Estimates from a network trained on simulations for real and hypothetical materials (not simulated directly):

[ML-r2SCAN+rVV10] Cs2BaS4 (P2_1/m), (001) facet: ionization potential = 3.14 eV
[ML-r2SCAN+rVV10] S2ICl (C2/m), (001) surface: ionization potential = 6.29 eV
[ML-r2SCAN] SrScZrN3 (C2/c), (110) surface: ionization potential = 3.03 eV
[ML-r2SCAN] La7AgPdO12 (P-42m), (001) surface: ionization potential = 5.16 eV